Crystal; Space group; Method; Energy separation between the two lowest conduction bands [eV]
orthorhombic BaHgGeSe₄; Ama2; ML-r2SCAN+rVV10; 0.5
monoclinic C₁₄H₁₄Cl₂N₄Pb; Cc; ML-r2SCAN+rVV10; 0.0